Estimated by a model fitted to DFT

At the surrogate r2SCAN+rVV10 level, hexagonal Ho (0001)/cubic SrSe (100) (remark: this method failed a lab check: work of separation) shows a work of interfacial separation of 0.92 J/m2.

According to surrogate r2SCAN+rVV10, F-43m CuBr(100) on Fd-3m ZnGa2O4(100) has a work of interfacial separation of 1.15 J/m2.

According to surrogate r2SCAN+rVV10, cubic RuAl (100)/fcc Pd (100) has a work of interfacial separation of 4.46 J/m2.

According to surrogate r2SCAN+rVV10, L12 ScRh3 (111)/orthorhombic BaTiO3 (100) (remark: this method failed a lab check: work of separation) has a work of interfacial separation of 2.05 J/m2.

According to surrogate r2SCAN+rVV10, orthorhombic Zn2SnO4 (100) [spinel (110)]/orthorhombic NaAlF4 (010) has a work of interfacial separation of 0.68 J/m2.

According to surrogate r2SCAN+rVV10, hexagonal Zn (0001)/rhombohedral CaCN2 (11-20) (remark: this method failed a lab check: work of separation) has a work of interfacial separation of 0.61 J/m2.

According to surrogate r2SCAN+rVV10, tetragonal BaNb4O6 (001)/rhombohedral NiCl2 (0001) (remark: this method failed a lab check: work of separation) has a work of interfacial separation of 0.65 J/m2.

According to surrogate r2SCAN+rVV10, cubic MgAu (110)/tetragonal YSi2 (103) has a work of interfacial separation of 1.57 J/m2.

At the surrogate r2SCAN+rVV10 level, tetragonal MnGa (001)/hexagonal Pt2Si3 (10-10) shows a work of interfacial separation of 3.15 J/m2.

At the surrogate r2SCAN+rVV10 level, rhombohedral KHoS2 (10-14)/cubic ZnSe (110) shows a work of interfacial separation of 0.57 J/m2.

At the surrogate r2SCAN+rVV10 level, WC-type MoP (10-11)/hexagonal HfB2 (10-11) shows a work of interfacial separation of 4.98 J/m2.

At the surrogate r2SCAN+rVV10 level, δ-NbN (100)/orthorhombic SrSi6N8 (010) (remark: this method failed a lab check: work of separation) shows a work of interfacial separation of 1.78 J/m2.